{"formula": "glassy 83HfO2-17TiO2 (mol%)", "xc": "ML-DFT (r2SCAN)", "remark": "a learned potential made the glass", "static dielectric constant": 20.6}
{"formula": "Ga2S3", "sg": "Iba2", "case": "temperature: 300", "xc": "ML-r2SCAN+rVV10", "isotope-pure κph at room temperature, averaged over directions (BTE, r2SCAN) [W m-1 K-1]": 11.8}
{"formula": "hexagonal MoSe2(0001)/orthorhombic BiCuS2(100) junction", "xc": "ML-r2SCAN+rVV10 with HSE06 band edges", "valence-band offset (MoSe2 minus BiCuS2) [eV]": -0.27}
{"formula": "ordered ScCd0.25Zn0.75", "sg": "#123", "xc": "ML-DFT (r2SCAN)", "ħω_p [eV]": 3.89}
{"formula": "SmSc3(BO3)4", "sg": "#155", "xc": "ML-DFT (r2SCAN)", "hole effective mass mh* [m_e]": 3.14}
{"formula": "Ru4CuGa5", "sg": "#123", "xc": "ML-DFT (r2SCAN)", "predicted energy band gap [eV]": 0.00}
{"formula": "MgPt2", "sg": "Fd-3m", "case": "Mg and Pt on each other's sites, charge: 0", "xc": "ML-DFT (r2SCAN)", "site-exchange energy for two neighboring atoms [eV]": 1.73}
{"formula": "RhSi on AlGaN2(000-1)", "xc": "ML-r2SCAN with HSE06 band edges", "remark": "this method failed a lab check", "Schottky barrier Φn [eV]": 1.53}
{"formula": "P212121 Ag2SiO3(001) on Fm-3m SnTe(110)", "xc": "ML-r2SCAN+rVV10 with HSE06 band edges", "valence-band offset (Ag2SiO3 minus SnTe) [eV]": -1.85}
{"formula": "glassy 81TiO2-19GeO2 (mol%)", "xc": "ML-DFT (r2SCAN)", "remark": "a learned potential made the glass", "static dielectric constant": 23.0}
{"formula": "Hf(WO4)2", "sg": "Pnma", "xc": "ML-DFT (r2SCAN)", "ε(0)": 9.6}
{"formula": "FrGaP4", "sg": "#62", "xc": "ML-HSE06 with spin-orbit coupling where it matters, averaged at 300 K, over all directions", "direction-averaged hole mass from HSE06 [m_e]": 0.76}
{"formula": "PaVI6", "sg": "#162", "xc": "ML-hybrid DFT (HSE06)", "electronic part of the relative permittivity (εel)": 4.36}
{"formula": "Fm-3m Cu(110) on I4/mcm Ba3SiO5(112)", "xc": "ML-r2SCAN+rVV10", "remark": "this method failed a lab check", "work of separation W_sep [J/m²]": 0.83}
{"formula": "cubic BN(110)/monoclinic HfSe3(10-1) interface", "xc": "ML-r2SCAN+rVV10", "remark": "this method failed a lab check", "work of separation W_sep [J/m²]": 0.28}
{"formula": "Sc2Ru2Al", "sg": "#71", "case": "(121) surface", "xc": "ML-DFT (r2SCAN)", "surface energy σ [J/m²]": 1.67}
{"formula": "amorphous As36S19Se45", "xc": "ML-r2SCAN with HSE06's shift", "remark": "a learned potential made the glass; this method failed a lab check", "predicted Tauc gap [eV]": 1.70}
{"formula": "amorphous Si61B21P11Zn7 oxide", "xc": "ML-r2SCAN+rVV10", "remark": "a learned potential made the glass", "mass density (ρ) [g/cc]": 2.30}
{"formula": "BaSnO3/NaSbO3 heterostructure, coherently strained to (001)-oriented CaTiO3", "xc": "an ML model of a dielectric-dependent hybrid with spin–orbit coupling", "remark": "this method failed a lab check", "valence-band offset (BaSnO3 minus NaSbO3) [eV]": 0.50}
{"formula": "AlAsP (P content 18.75%)/InGaAs (In content 43.75%) heterostructure, coherently strained to (001)-oriented GaAs", "xc": "ML-HSE06 with spin–orbit coupling", "remark": "this method failed a lab check", "conduction-band offset (In0.4375Ga0.5625As minus AlAs0.8125P0.1875) [eV]": -0.36}
{"formula": "K3Li2ScTiTe6", "sg": "#43", "xc": "ML-DFT (r2SCAN)", "hole effective mass mh* [m_e]": 0.96}
{"formula": "film of Pb(111) on LiAlO2(100)", "xc": "ML-r2SCAN+rVV10", "remark": "this method failed a lab check", "work of separation W_sep [J/m²]": 0.33}
{"formula": "Bi4S5", "sg": "#87", "case": "(310) surface", "xc": "ML-DFT (r2SCAN)", "vacuum work function [eV]": 4.17}
{"formula": "amorphous Fe59Ti30C6B5", "xc": "ML-DFT (r2SCAN)", "remark": "a learned potential made the glass; the modulus is about 15% above a fully relaxed glass's", "elastic modulus (E) [GPa]": 133}
{"formula": "K(SF6)F", "sg": "#62", "case": "(011) surface, from the bulk band edges", "xc": "ML-hybrid DFT (HSE06)", "valence band maximum below the vacuum level [eV]": 10.19}
{"formula": "Cs3Ba4Ga2As3O15", "sg": "#114", "xc": "ML-hybrid DFT (HSE06)", "electronic part of the relative permittivity (εel)": 3.01}
{"formula": "Ba3Sr9ZnGa3Sb4", "sg": "#12", "xc": "ML-r2SCAN+rVV10", "ħω_p [eV]": 1.13}
{"formula": "a-Ir65Hf13Co22", "xc": "ML-DFT (r2SCAN)", "remark": "a learned potential made the glass", "energy of formation ΔEf [eV per atom]": -0.16}
{"formula": "Li2TaNbO6", "sg": "#146", "case": "Cl_O center", "xc": "ML-r2SCAN with HSE06 band edges", "remark": "further charges may be stable", "(0/+) thermodynamic transition level above the valence band edge [eV]": 4.34}
{"formula": "orthorhombic CsS(010)/rhombohedral Sr3V2O8(0001) interface", "xc": "ML-r2SCAN+rVV10", "remark": "this method failed a lab check", "work of separation W_sep [J/m²]": 0.51}
{"formula": "Y2Fe2B", "sg": "#166", "xc": "ML-DFT (r2SCAN)", "ΔHf [eV per atom]": -0.12}
{"formula": "Ti3Ni2Ge2Bi4O16", "sg": "#220", "xc": "ML-r2SCAN+U+rVV10", "conduction-band effective mass [m_e]": 1.97}